# Predictions of a model fitted to DFT for real and hypothetical materials (not simulated directly)

* YbBr2 [Pbca]: ML-r2SCAN shifted to the HSE06 gap + spin-orbit coupling predicted onset above band gap 0.242 eV
* NaSr4O4F [I4/m, No. 87]: ML-r2SCAN shifted to the HSE06 gap predicted onset above band gap 0.098 eV
* K4RbTi2TlI12 [P1, No. 1]: ML-r2SCAN+U+rVV10 shifted to the HSE06 gap predicted onset above band gap 0.111 eV
* Sn5IrBr5 [C2/m, No. 12]: ML-r2SCAN+rVV10 shifted to the HSE06 gap predicted onset above band gap 0.143 eV
* YAgTeSe [Cmm2]: ML-r2SCAN+rVV10 shifted to the HSE06 gap predicted onset above band gap 0.623 eV
* C11H11IN4O [P-1, No. 2]: ML-r2SCAN+rVV10 shifted to the HSE06 gap predicted onset above band gap 0.057 eV
* NdGaF6 [R-3]: ML-r2SCAN shifted to the HSE06 gap (remark: 4f levels left out) predicted onset above band gap 0.181 eV
* PrOI [P4/nmm]: ML-r2SCAN+rVV10 shifted to the HSE06 gap (remark: 4f levels left out) predicted onset above band gap 0.442 eV
* KTlIn2Br8 [I-4m2, No. 119]: ML-r2SCAN+rVV10 shifted to the HSE06 gap predicted onset above band gap 0.093 eV
* Li2CsBiBr6 [C2, No. 5]: ML-r2SCAN shifted to the HSE06 gap + spin-orbit coupling predicted onset above band gap 0.044 eV
* Sr39LaCu15HgO64 [C2, No. 5]: ML-r2SCAN+U shifted to the HSE06 gap predicted onset above band gap 0.066 eV
* LiBa2AsO [P21/m, No. 11]: ML-r2SCAN+rVV10 shifted to the HSE06 gap predicted onset above band gap 0.127 eV
* YInS2 [R3m, No. 160]: ML-r2SCAN+rVV10 shifted to the HSE06 gap predicted onset above band gap 1.243 eV
* SrCaF4 [Cmc21, No. 36]: ML-r2SCAN+U shifted to the HSE06 gap predicted onset above band gap 0.124 eV
* SiB2S3 [Im-3, No. 204]: ML-r2SCAN shifted to the HSE06 gap predicted onset above band gap 0.269 eV
* SnBr4 [P-43m, No. 215]: ML-r2SCAN shifted to the HSE06 gap + spin-orbit coupling predicted onset above band gap 0.052 eV
* Pb3Al2Cl12 [P21/c]: ML-r2SCAN shifted to the HSE06 gap + spin-orbit coupling predicted onset above band gap 0.035 eV
* USe2Cl2 [P-1]: ML-r2SCAN+rVV10 shifted to the HSE06 gap predicted onset above band gap 0.071 eV
* Cs2(OH)Br [P21/m, No. 11]: ML-r2SCAN+rVV10 shifted to the HSE06 gap predicted onset above band gap 0.167 eV
* Pb3Ga2F12 [P2/m]: ML-r2SCAN shifted to the HSE06 gap + spin-orbit coupling predicted onset above band gap 0.117 eV
* SrAc2F8 [Cm, No. 8]: ML-r2SCAN shifted to the HSE06 gap predicted onset above band gap 0.209 eV
* Cs3NaZn2H8 [P-3m1, No. 164]: ML-r2SCAN shifted to the HSE06 gap predicted onset above band gap 0.246 eV
* Na3ICl2 [F-43m, No. 216]: ML-r2SCAN shifted to the HSE06 gap + spin-orbit coupling predicted onset above band gap 0.085 eV
* K2CuMgCl5 [Cmc21, No. 36]: ML-r2SCAN+rVV10 shifted to the HSE06 gap predicted onset above band gap 0.327 eV